1. ordered Sb2Te1.5Se0.9S0.6 (space group I-42m): ML-r²SCAN+rVV10 and r²SCAN highest LO frequency of the IR-active modes 282 cm^-1
2. SiO2 (101) [P41212] on a rhombohedral RbNdSe2 (0001) substrate: ML-r²SCAN+rVV10 interfacial dipole 3.87 eV
3. ordered AgInSe1.5Te0.5 (space group C2): ML-r²SCAN+rVV10 transverse speed of sound 1.45 km/s
4. CsPdGe2Cl6 (space group Pa-3): ML-DD-r²SCANH with spin-orbit coupling smallest vertical gap relative to the band gap E_g, both from DD-r2SCANH 0.012 eV